Values estimated by a neural network for real and hypothetical materials (not first-principles results).

| Compound | Method | Remark | Barrier height Φ_Bn [eV] |
|---|---|---|---|
| Ag(100) contact on SrMg2Bi2(0001) | ML-r2SCAN+rVV10 with HSE06 band edges | this method failed a lab check | 0.52 |
| P63/mmc Hf2S(0001) on P42/mnm MgF2(100) | ML-r2SCAN+rVV10 with HSE06 band edges | this method failed a lab check | 2.20 |
| MgPd(110) contact on Y2O3(110) | ML-r2SCAN+rVV10 with HSE06 band edges | this method failed a lab check | 1.81 |
| Nb3B4(001) contact on Y3Al5O12(110) | ML-r2SCAN+rVV10 with HSE06 band edges | this method failed a lab check | 1.60 |
| Im-3m Cr(100) on Cmcm CsCuO(110) | ML-r2SCAN+rVV10 with HSE06 band edges | this method failed a lab check | 1.16 |
| Ni3B(010) contact on KAlF4(001) | ML-r2SCAN+rVV10 with HSE06 band edges | this method failed a lab check | 4.60 |
| P63/mmc Co(10-10) on Pnna GeAsSe(001) | ML-r2SCAN+rVV10 with HSE06 band edges | this method failed a lab check | 1.21 |
| Pt(100) contact on CaNb2O4(011) | ML-r2SCAN+rVV10 with HSE06 band edges | this method failed a lab check | 1.90 |
| YH2(111) contact on SnO(001) | ML-r2SCAN+rVV10 with HSE06 band edges | this method failed a lab check | -0.33 |
| ZrTe2(0001) contact on rhombohedral Al2O3(0001) | ML-r2SCAN+rVV10 with HSE06 band edges | this method failed a lab check | 5.58 |
| Co2Si(001) contact on CaMg2N2(0001) | ML-r2SCAN+rVV10 with HSE06 band edges | this method failed a lab check | 2.18 |
| Fm-3m YSb(100) on P-3m1 CaI2(0001) | ML-r2SCAN+rVV10 with HSE06 band edges | this method failed a lab check | 1.15 |
| LaMg(100) contact on Cs2HgO2(001) | ML-r2SCAN+rVV10 with HSE06 band edges | this method failed a lab check | 0.76 |
| Cu(111) contact on CaCd2As2(0001) | ML-r2SCAN+rVV10 with HSE06 band edges | this method failed a lab check | 0.53 |
| Imm2 Cu2GeTe3(101) on Pbca PdS2(001) | ML-r2SCAN+rVV10 with HSE06 band edges | this method failed a lab check | 0.32 |
| Fm-3m Pb(110) on Pnnm In4Se3(010) | ML-r2SCAN+rVV10 with HSE06 band edges | this method failed a lab check | 0.12 |
| Pbcn FeAl3Si2(001) on P-62m CaAgAs(10-10) | ML-r2SCAN+rVV10 with HSE06 band edges | this method failed a lab check | -0.02 |
| ZrSi2(010) contact on LaYO3(110) | ML-r2SCAN+rVV10 with HSE06 band edges | this method failed a lab check | 2.41 |
| P42/n Hf3Ge(110) on P-4m2 Ga2AsP(001) [zincblende (100)] | ML-r2SCAN+rVV10 with HSE06 band edges | this method failed a lab check | 1.03 |
| hexagonal NbN(10-11) contact on LaP(100) | ML-r2SCAN+rVV10 with HSE06 band edges | this method failed a lab check | -0.54 |
| ErMg(100) contact on BeAl2O4(100) | ML-r2SCAN+rVV10 with HSE06 band edges | this method failed a lab check; 4f levels left out | 3.30 |
| Fm-3m Al(100) on Cmc21 Bi2SiO5(100) | ML-r2SCAN+rVV10 with HSE06 band edges | this method failed a lab check | 0.78 |
| Pd3Sn(100) contact on ZnF2(110) | ML-r2SCAN+rVV10 with HSE06 band edges | this method failed a lab check | 1.62 |
| P63/mmc Cd(0001) on I4/mcm BaTe2(112) | ML-r2SCAN+rVV10 with HSE06 band edges | this method failed a lab check | 0.64 |
| ScNi2(100) contact on CdCl2(0001) | ML-r2SCAN+rVV10 with HSE06 band edges | this method failed a lab check | 0.31 |
| SiTe2(0001) contact on SnO(001) | ML-r2SCAN+rVV10 with HSE06 band edges | this method failed a lab check | 0.16 |
| I4/mmm Pt2Si(101) on F-43m SiGe(110) | ML-r2SCAN+rVV10 with HSE06 band edges | this method failed a lab check | 0.85 |
| Sr(0001) contact on MgF2(110) | ML-r2SCAN+rVV10 with HSE06 band edges | this method failed a lab check | 1.49 |
| Cmcm LaRh(010) on Pnma YAlO3(100) | ML-r2SCAN+rVV10 with HSE06 band edges | this method failed a lab check | 2.59 |
| Mo2C(010) contact on Ca2GeO4(100) | ML-r2SCAN+rVV10 with HSE06 band edges | this method failed a lab check | 0.86 |
| Nb3Si(100) contact on Sr3Ti2O7(001) | ML-r2SCAN+rVV10 with HSE06 band edges | this method failed a lab check | 0.06 |
| I-4 Zr3Te(110) on I41/amd ThSiO4(100) | ML-r2SCAN+rVV10 with HSE06 band edges | this method failed a lab check | 1.69 |